Approximate values: calculated results with some random noise added.

What does approximate DFT (r2SCAN) give for the highest transition-state energy among solute hops of Ti migration by the vacancy mechanism in Ag (Fm-3m, fcc, on Ag's site, paired with a vacancy of Ag)? about 0.51 eV.
With the approximate hybrid DFT (HSE06) functional, the Em (3D) for Fe(i) diffusion in ordered zinc-blende Si0.5Ge0.5 (+1 charge state, unpaired electrons: 3) (remark: The search reached its limit of time before it had tried every likely hop, so a lower path is likelier than usual) works out to 0.48 eV.
In this work, the Schottky barrier Φp for Si(100) covered by Au2Bi (remark: this method failed its lab check) at the approximate r2SCAN with HSE06 band edges level is 0.61 eV.
For S on O's site next to a vacancy of O in monoclinic HfO2 (P21/c) (remark: S_O–v_O(+8) is lower with its parts further apart; S_O–v_O(+8) has rearranged away from the named sites; S_O–v_O(+8) may not be converged; the host may rearrange around S_O–v_O(+8); the host may rearrange around S_O(+6); S_O(+6) may not be converged; a level of S_O–v_O may be missing), the E_bind ((S(O)-v(O))^8+ from S(O)^6+ + v(O)^2+, isolated defects minus complex) at the approximate hybrid DFT (HSE06) level of theory is -1.8 eV.
Approximate HSE06 + SOC puts the VBM of MgS0.625Se0.375 relative to Hg0.5Mg0.5S for MgS0.625Se0.375/Hg0.5Mg0.5S, pseudomorphic on InP(001) at -0.54 eV.
Estimated solute segregation energy ΔE_seg referenced to a bulk-like site in Si for the Si0.5Ge0.5/Si(001) heterojunction with Zn on an interfacial Ge or Si site (1.69×10¹⁴ per cm²) (remark: the alloy is an ordered stand-in) (approximate hybrid DFT (HSE06)): -0.6 eV.
